Q: What does ML-r2SCAN+rVV10 give for a-Sn–Zn–O (30.3 at.% Sn, 4.5 at.% Zn and 65.2 at.% O) (remark: a learned potential made the glass)?
A: The formation energy is -1.72 eV/atom.

Q: What does ML-r2SCAN+rVV10 give for a-Zr–La–Hf–O (22.8 at.% Zr, 7.3 at.% La, 4.5 at.% Hf and 65.5 at.% O) (remark: a learned potential made the glass)?
A: The formation energy is -3.72 eV/atom.

Task: estimate the ML-r2SCAN+rVV10 result for amorphous Al67Hf23Zr10 oxide (remark: a learned potential made the glass).
Answer: formation energy -3.40 eV/atom

Task: estimate the ML-r2SCAN+rVV10 result for a-TaAlSe (atomic ratio Ta:Al:Se = 55:7:38) (remark: a learned potential made the glass).
Answer: formation energy -0.48 eV/atom

Task: estimate the ML-r2SCAN meta-GGA result for amorphous Co83Sc9B8 (remark: a learned potential made the glass).
Answer: formation energy 0.01 eV/atom

Task: estimate the ML-r2SCAN+rVV10 result for a-Hf–In–Zr–O (15.8 at.% Hf, 15.4 at.% In, 4.7 at.% Zr and 64.1 at.% O) (remark: a learned potential made the glass).
Answer: formation energy -2.95 eV/atom

Task: estimate the ML-r2SCAN+rVV10 result for amorphous Sn32Te68 (remark: a learned potential made the glass).
Answer: formation energy -0.04 eV/atom

Task: estimate the ML-r2SCAN+rVV10 result for amorphous Si72In28 oxynitride with 73% N (remark: a learned potential made the glass).
Answer: formation energy -1.35 eV/atom

Q: What does ML-r2SCAN+rVV10 give for a-Si–Al–Na–Zr–O (21.3 at.% Si, 7 at.% Al, 4.4 at.% Na, 4 at.% Zr and 63.3 at.% O) (remark: a learned potential made the glass)?
A: The formation energy is -3.04 eV/atom.

Task: estimate the ML-r2SCAN+rVV10 result for amorphous W97Fe3 oxide (remark: a learned potential made the glass).
Answer: formation energy -2.21 eV/atom

Q: What does ML-r2SCAN+rVV10 give for a-B–K–Hf–Al–O (16.7 at.% B, 12 at.% K, 10.3 at.% Hf, 3.8 at.% Al and 57.3 at.% O) (remark: a learned potential made the glass)?
A: The formation energy is -2.93 eV/atom.

Q: What does ML-r2SCAN+rVV10 give for a-NbMgTeSe (atomic ratio Nb:Mg:Te:Se = 20:10:16:54) (remark: a learned potential made the glass)?
A: The formation energy is -0.60 eV/atom.